Properties predicted by machine learning for possibly hypothetical materials (not first-principles results)

Compound, Space group, Functional, High-frequency relative permittivity
strontium hydride, No. 62, ML-DFT-r2SCAN, 3.77